Output of a DFT surrogate for real and hypothetical materials (not calculations).

- Ti3VIr2 [P-3m1]: ML-DFT-r2SCAN estimated VBM–CBM gap 0.00 eV
- Sr7YIr4Ta4O24 [P1]: ML-DFT-r2SCAN estimated VBM–CBM gap 0.00 eV
- Cd2Se2S3 [P-4m2]: ML-r2SCAN+rVV10 estimated VBM–CBM gap 0.94 eV
- C12H20CoN10O6 [P-1]: ML-r2SCAN+rVV10 estimated VBM–CBM gap 1.65 eV